Formula, Method, Remark, Valence band offset ΔE_v (positive if lower in the second layer) [eV]
"β-Al0.75In0.5Ga0.75O3/β-Al1.25In0.5Ga0.25O3 heterojunction, (001) orientation, at the in-plane lattice constant of β-Al0.25In0.25Ga1.5O3", an ML model of a dielectric-dependent hybrid with spin–orbit coupling, this method failed a lab check, 0.22
"β-(Al0.375Ga0.625)2O3/β-(Al0.625Ga0.375)2O3 heterojunction, (−201) orientation, at the in-plane lattice constant of β-Ga2O3", an ML model of a dielectric-dependent hybrid with spin–orbit coupling, this method failed a lab check, 0.16